Estimated by a model fitted to DFT

4H-SiC (P63mc), Sc on C's site next to Sc on Si's site
functional: ML-predicted HSE06
remark: shallow levels aren't counted
charge-state transition level (2+/1+) under the CBM: 2.78 eV

2H-tungsten diselenide, Br-C pair (Br$_{Se}$–C$_{Se}$)
functional: ML-estimated HSE06
remark: shallow levels aren't counted
charge-state transition level (0/1-) under the CBM: 0.65 eV